A fitted model's guesses (not simulated directly).

[ML-DFT-r2SCAN] CdZn3Se4 (cadmium zinc selenide) [No. 4]: electronic permittivity = 6.4
[ML-DFT-HSE06] InBS3 [No. 147]: electronic permittivity = 5.9
[ML-DFT-HSE06] NaBiCr2O8 (sodium bismuth chromium oxide) [No. 121]: electronic permittivity = 4.4
[ML-DFT-r2SCAN] ScHf8Y3Li4O24 [No. 31]: electronic permittivity by r2SCAN = 4.1
[ML-DFT-r2SCAN] CuAuIn2S4 (copper gold indium sulfide) [No. 42]: electronic permittivity by r2SCAN = 7.5
[ML-DFT-r2SCAN] BaV2O6 (barium vanadium oxide) [No. 15]: electronic permittivity = 3.4
[ML-r2SCAN0] Sr3Ga4O9 (strontium gallium oxide) [No. 2]: electronic permittivity = 2.9
[ML-DFT-HSE06] CsRbPbSi (cesium rubidium lead silicide) [No. 88]: electronic permittivity = 7.6
[ML-DFT-HSE06] GdScUO6 (gadolinium scandium uranium oxide) [No. 59]: electronic permittivity = 4.6
[ML-DFT-HSE06] BaLi2CoNi3AgF14 [Pm]: electronic permittivity = 2.7
[ML-DFT-r2SCAN] Al2O2ICl [No. 99]: electronic permittivity by r2SCAN = 3.4
[ML-DFT-HSE06] Ba6Y2In4O15 [P2/c]: electronic permittivity = 3.7
[ML-DFT-r2SCAN] SrMoO4 (strontium molybdenum oxide) [No. 88]: electronic permittivity = 3.5
[ML-DFT-r2SCAN] Ga3AuS5 (gallium gold sulfide) [No. 6]: electronic permittivity by r2SCAN = 6.0
[ML-DFT-HSE06] BiV5O10 (bismuth vanadium oxide) [No. 1]: electronic permittivity = 7.6
[ML-DFT-r2SCAN] BaGd4Ti6O19 (barium gadolinium titanium oxide) [No. 11]: electronic permittivity = 5.2
[ML-DFT-HSE06] TeCoO4 [No. 6]: electronic permittivity = 4.2
[ML-r2SCANh] In2TeSe4 [I4/m]: electronic permittivity = 8
[ML-DFT-HSE06] Ge3WN6 [No. 166]: electronic permittivity = 7.2
[ML-DFT-r2SCAN] InGaO3 [R-3c]: electronic permittivity = 4.3
[ML-PBE0] La3ScO6 (lanthanum scandium oxide) [No. 148]: electronic permittivity = 3.8
[ML-DFT-r2SCAN] KZnScTe3 [Cmcm]: electronic permittivity by r2SCAN = 7.2
[ML-DFT-r2SCAN] TaVO5 (tantalum vanadium oxide) [No. 9]: electronic permittivity = 4.6
[ML-r2SCAN and r2SCAN+rVV10] AlSiS3 [P-31m]: electronic permittivity = 5.7